Calculated results with some random noise added

Within approximate HSE06, a complex of aluminum in place of one zirconium atom and a La_Hf substitution in HfZrO4 (Pc) (an ordered alloy) (remark: the host may rearrange around Al_Zr–La_Hf(0)) is found to have an energy of the 0/-2 transition below the conduction band bottom of 4.36 eV. Within approximate HSE06, Zn substituting for Al as a nearest neighbour of substitutional Zn on the Al site in wurtzite AlN is found to have a complex binding energy for total charge -2 of -0.97 eV. The nearest-neighbour configuration of the Mg-on-Zr substitution and Mg substituting for Zr in baddeleyite (ZrO2) was studied in approximate HSE06, where its E_C − ε(-2/-4) equals 3.86 eV. Within approximate HSE06, tungsten at a hafnium site next to an oxygen vacancy in monoclinic HfO2 is found to have a location of ε(+3/+2) above the valence band edge of 3.63 eV. Cl_int(-1) in GeO2 (α-quartz) was studied in approximate HSE06, where its migration barrier (along [0 0 1]) equals 0.09 eV. Within approximate HSE06, the Si_Sc-V_O complex in cubic Sc2O3 is found to have a -1/-3 transition level relative to the CBM (downward) of 0.75 eV. Within approximate r2SCAN, Ti on Ru moving with a neighbouring V_Ru in hcp Ru is found to have a migration barrier (in all three dimensions) of 2.18 eV. A single Sc atom replacing Mg as a nearest neighbour of one B atom in place of a host Mg atom in rock-salt MgO was studied in approximate HSE06, where its binding energy (positive if they attract) (B_Mg(-1) + Sc_Mg(0) → B_Mg–Sc_Mg(-1)) equals 1.09 eV. Within approximate HSE06, Si on N's site next to a vacancy of N in β-Si3N4 is found to have a stabilization energy of the pair in Si_N(+1) + v_N(-1) → Si_N–v_N(0) of 2.31 eV. Within approximate HSE06, a nearest-neighbor pair of W at a Mo site and a C atom occupying a S site in 2H-MoS2 (remark: at or just beyond a band edge in HSE06) is found to have a -1/-2 level relative to the VBM of 0.97 eV. Within approximate HSE06, a complex of Ga on the Si site and Mg substituting for Si in 4H-SiC (P63mc) is found to have a binding energy evaluated at the valence band's top of -0.23 eV. N on the O site paired with a O vacancy in the -1 charge state in La2O3 (P-3m1) (hexagonal) was studied in approximate HSE06 (remark: At the highest saddle the closed shell isn't the lowest electronic state), where its migration enthalpy (within the (0 0 1) plane) equals 1.42 eV. Mg on Al's site next to a vacancy of La in rhombohedral LaAlO3 was studied in approximate HSE06 (remark: the host may rearrange around Mg_Al–v_La(+1); a lower state of Mg_Al–v_La(+1) may be missing; the host may rearrange around Mg_Al–v_La(0)), where its +1/0 ionization level above the VBM equals 0.18 eV. Within approximate HSE06, substitutional nitrogen on the oxygen sublattice beside aluminum replacing a gallium atom in monoclinic Ga2O3 is found to have an energy of the +1/0 transition above the valence band top of 1.31 eV. Au migration by the interstitial mechanism in YF3 (Pnma) (orthorhombic, charge +3) was studied in approximate HSE06, where its energy barrier for diffusion (excluding formation) (in all three dimensions) equals 1.56 eV. An O vacancy beside a Si atom occupying an Al site in α-Al2O3 was studied in approximate HSE06 (remark: Si_Al–v_O can rearrange into a lower defect), where its charge transition level (+2/+1) below the conduction band minimum equals 4.49 eV. A Ti_Hf substitution beside silicon replacing a hafnium atom in hafnon, HfSiO4 was studied in approximate HSE06, where its energy gain upon Si_Hf(0) + Ti_Hf(0) → Si_Hf–Ti_Hf(0) equals 0.15 eV. Within approximate HSE06, a nearest-neighbor pair of a vacant Ga site and Be replacing a Ga atom in wurtzite GaN (remark: Be_Ga–v_Ga(-4) may not be converged; Be_Ga–v_Ga can rearrange into a lower defect) is found to have a -3/-4 ionization level above the VBM of 3.28 eV. A nearest-neighbor pair of phosphorus replacing a silicon atom and gallium in place of one silicon atom in α-quartz SiO2 was studied in approximate HSE06, where its binding energy (positive if they attract) (Fermi level at the valence band's top) equals 0.39 eV. Within approximate HSE06, the nearest-neighbour configuration of the C_O substitutional defect and Hf substituting for In in bixbyite In2O3 (remark: C_O–Hf_In(+7) may not be converged; the host may rearrange around C_O–Hf_In(+5); C_O–Hf_In(+5) may not be converged) is found to have a E(+7/+5) − E_VBM of 1.46 eV. Aluminum at an yttrium site in bixbyite Y2O3 was studied in approximate HSE06, where its transition level for +2/+1 relative to the VBM equals 0.78 eV. A vacancy of O next to a vacancy of O in cuprite (Cu2O) was studied in approximate HSE06, where its binding energy associated with v_O(0) + v_O(0) → v_O–v_O(0) equals 0.28 eV. The V_W-H_i complex in 2H-WSe2 (P63/mmc) was studied in approximate HSE06, where its neutral binding energy equals 1.45 eV. Within approximate HSE06, C substituting for B paired with N in place of one B atom in bulk hexagonal BN is found to have a ε(+2/+1) above the valence band maximum of 0.93 eV. Within approximate r2SCAN, the +3 state of mobile interstitial N in InGaZnO4 (ordered crystalline) is found to have a diffusion barrier (along [0 1 0]) of 1.11 eV. The +1 state of vacancy-assisted N on O sites (with V_O) in BeO (P63mc) (wurtzite) was studied in approximate r2SCAN, where its activation energy for migration (within the (0 0 1) plane) equals 2.44 eV. Within approximate HSE06, a carbon atom at an interstitial site in C (Fd-3m) is found to have a transition level above valence band (+1/0) of 1.33 eV. Mg_Ti–V_Ti pair in charge state -6 in TiO2 (P42/mnm) (rutile) was studied in approximate r2SCAN (remark: 1 of the search's elastic bands or relaxations gave no result, which could hide a lower path; The guest and the vacancy have formal charges of one sign, so they may repel, and be kept together only by the definition), where its hopping barrier for long-range diffusion (in all three dimensions) equals 2.09 eV. The Be_Ga-V_In pair in CuAu-I ordered InGaAs2 (P-4m2) (an ordered alloy) was studied in approximate HSE06 (remark: Be_Ga–v_In can rearrange into a lower defect; v_In can rearrange into a lower defect), where its equilibrium binding energy at the conduction band's bottom equals -0.48 eV. B atom at an interstitial site in WC-type TaN was studied in approximate r2SCAN, where its long-range migration barrier (within the (0 0 1) plane) equals 0.46 eV. As on Si's site next to Sb on Si's site in silicon was studied in approximate HSE06, where its binding energy at E_F = the valence band's top equals -0.51 eV. Within approximate HSE06, the N_P-V_P complex in zinc-blende GaP (F-43m) (remark: N_P–v_P can rearrange into a lower defect; v_P can rearrange into a lower defect) is found to have a binding energy (attraction positive) for N_P(0) + v_P(-1) → N_P–v_P(-1) of 0.09 eV.